Surrogate-model predictions

surrogate r2SCAN+rVV10 run on P3121 AlAsO4(10-12) with a Pm-3m CoAl(110) overlayer (remark: this method failed a lab check: work of separation) finished: work of separation = 2.27 J m-2
surrogate r2SCAN+rVV10 run on Pbcn Mo2C(010) on P42/mnm Ti2N(111) finished: work of separation = 4.59 J m-2
surrogate r2SCAN+rVV10 run on C2/m Ta2Te3(20-1) with a Pm-3m FeRh(110) overlayer finished: work of separation = 1.15 J m-2
surrogate r2SCAN+rVV10 run on P42/mnm IrO2(110) with an I4/mmm Gd2BiO2(103) overlayer finished: work of separation = 2.73 J m-2